Calculated results with some random noise added

Calculations on a nearest-neighbor Li_i–Sn_Hf pair in monoclinic HfO2 with approximate DFT-HSE06 yield an Eb (EF at midgap, isolated defects minus complex) of 0.28 eV.

Calculations on a nearest-neighbor Ga_Al–Ga_Al pair in alpha-Al2O3 (space group R-3c) with approximate DFT-HSE06 yield an Eb (Ga_Al (q = 0) + Ga_Al (q = 0) → (Ga_Al–Ga_Al) (q = 0), isolated defects minus complex) of 0.06 eV.